| Compound | Theory | Remark | Effective work function [eV] |
|---|---|---|---|
| InZn/HfO$_{2}$ stack | ML-r²SCAN | a learned potential made the glass; this method failed a lab check | 3.88 |